La₂WO₆ in I4₁/acd, #142, at 300 K by ML-r2SCAN → kL (no isotope scattering) 3 W/(m K)
Sn₂S₃ in P4/nmm, #129, at 300 K by ML-r2SCAN+rVV10 → kL (no isotope scattering) 1.8 W/(m K)
Y₂O₂(O₂) in I4̄, #82, temperature: 300 by ML-r2SCAN → average LTC at 300 K excluding isotope scattering, from r2SCAN Boltzmann transport calculations 11 W/(m K)
Y₃RuO₆ in R3̄, #148, at 300 K by ML-r2SCAN → kL (no isotope scattering) 8 W/(m K)
ZnCd₂Hg₃I₆ in Pmn2₁, #31 by ML-r2SCAN → average LTC at 300 K excluding isotope scattering, from r2SCAN Boltzmann transport calculations 0.24 W/(m K)
LiInTe₂ in I4̄2d, #122, temperature: 300 by ML-r2SCAN+rVV10 → average LTC at 300 K excluding isotope scattering, from r2SCAN Boltzmann transport calculations 4 W/(m K)
Ca₂HfO₄ in Pbca, #61, at 300 K by ML-r2SCAN → kL (no isotope scattering) 5 W/(m K)
Cu₃Ge₄Pt₃Rh₃S₁₇ in Imma, #74, at 300 K by ML-r2SCAN → kL (no isotope scattering) 8 W/(m K)
CaHfTeO6 in P-31c, at 300 K by ML-r2SCAN → kL (no isotope scattering) 6 W/(m K)
Ga₅SiSb₃Te in P1, #1 by ML-r2SCAN+rVV10 → average LTC at 300 K excluding isotope scattering, from r2SCAN Boltzmann transport calculations 13 W/(m K)
HfSe₃ in P2₁/m, #11, at 300 K by ML-r2SCAN+rVV10 → kL (no isotope scattering) 4 W/(m K)
Sr₃Ga₂Sb₄ in C2/c, #15, temperature: 300 by ML-r2SCAN → average LTC at 300 K excluding isotope scattering, from r2SCAN Boltzmann transport calculations 1.1 W/(m K)
Na4In4SnPbS8 in P-421c, temperature: 300 by ML-r2SCAN+rVV10 → average LTC at 300 K excluding isotope scattering, from r2SCAN Boltzmann transport calculations 0.8 W/(m K)
ScCrGeWO₈ in P3̄1c, #163, at 300 K by ML-r2SCAN+U → kL (no isotope scattering) 9 W/(m K)
Li₃AsO₄ in C2/c, #15 by ML-r2SCAN → average LTC at 300 K excluding isotope scattering, from r2SCAN Boltzmann transport calculations 11 W/(m K)
InSiS₃ in P3̄1m, #162 by ML-r2SCAN+rVV10 → average LTC at 300 K excluding isotope scattering, from r2SCAN Boltzmann transport calculations 6 W/(m K)
K₂Ba₂YScCl₁₂ in P3̄1c, #163 by ML-r2SCAN+rVV10 → average LTC at 300 K excluding isotope scattering, from r2SCAN Boltzmann transport calculations 0.5 W/(m K)
LiScSe2 in Fmmm by ML-r2SCAN+rVV10 → average LTC at 300 K excluding isotope scattering, from r2SCAN Boltzmann transport calculations 3 W/(m K)
Lu₁₅YO₁₆Se₈ in Cm, #8, at 300 K by ML-r2SCAN → kL (no isotope scattering) 6 W/(m K)
CaY₃BiSi₃O₁₃ in P3̄, #147 by ML-r2SCAN → average LTC at 300 K excluding isotope scattering, from r2SCAN Boltzmann transport calculations 2.1 W/(m K)
BaCa₃Mo₃WO₁₆ in I4₁/a, #88 by ML-r2SCAN → average LTC at 300 K excluding isotope scattering, from r2SCAN Boltzmann transport calculations 1.5 W/(m K)
Nd₂B₈O₁₅ in P2/c, #13, at 300 K by ML-r2SCAN → kL (no isotope scattering) 7 W/(m K)
Mg₃MoN₄ in P2/m, #10 by ML-r2SCAN+rVV10 → average LTC at 300 K excluding isotope scattering, from r2SCAN Boltzmann transport calculations 18 W/(m K)
NaCa₆Ag₂Sb₃P₂ in P6₃/mmc, #194, at 300 K by ML-r2SCAN+rVV10 → kL (no isotope scattering) 1.4 W/(m K)
Y₂CdTe₄ in Fd3̄m, #227, temperature: 300 by ML-r2SCAN+rVV10 → average LTC at 300 K excluding isotope scattering, from r2SCAN Boltzmann transport calculations 2.6 W/(m K)
K₄Co₇O₁₄ in R3, #146, at 300 K by ML-r2SCAN → kL (no isotope scattering) 9 W/(m K)
NaBiTeS in F4̄3m, #216, at 300 K by ML-r2SCAN+rVV10 → kL (no isotope scattering) 1.1 W/(m K)
ScAlSnO₅ in Pnma, #62, temperature: 300 by ML-r2SCAN → average LTC at 300 K excluding isotope scattering, from r2SCAN Boltzmann transport calculations 8 W/(m K)
YAsSe₄ in P1̄, #2 by ML-r2SCAN+rVV10 → average LTC at 300 K excluding isotope scattering, from r2SCAN Boltzmann transport calculations 1.4 W/(m K)
Ti₂OsIr₂Ge₂ in R3m, #160, at 300 K by ML-r2SCAN → kL (no isotope scattering) 13 W/(m K)
NaZnPO4 in Pm, at 300 K by ML-r2SCAN → kL (no isotope scattering) 2.0 W/(m K)
K₂Ba₂O₃ in I2₁3, #199 by ML-r2SCAN+rVV10 → average LTC at 300 K excluding isotope scattering, from r2SCAN Boltzmann transport calculations 1.4 W/(m K)